Task: estimate the ML-hybrid DFT (HSE06) result for Ti4AsN3 (Immm).
Answer: estimated band gap 0.00 eV

Task: estimate the ML-hybrid DFT (HSE06) result for AgNa2Ba4C12N (I4/m).
Answer: estimated band gap 1.64 eV

Task: estimate the ML-hybrid DFT (HSE06) result for Ba2PbFe6O12 (R-3).
Answer: estimated band gap 3.42 eV

Q: What does ML-HSE06+D3 give for CdBe2CuTe4 (Pc)?
A: The estimated band gap is 0.05 eV.